Estimated by a model fitted to DFT

monoclinic HfO2, Y substituting for Hf and P at a site normally held by Hf side by side | ML-HSE06 | complex binding energy with E_F at the conduction band's bottom: -0.35 eV
θ-Al₂O₃ (C2/m, No. 12), pair made of a gallium atom occupying an aluminum lattice site and the vanadium interstitial | ML-predicted HSE06 | binding energy for Ga_Al× + vanadiumᵢ• ⇌ (Ga_Al-vanadiumᵢ)• (> 0 is attractive): 0.12 eV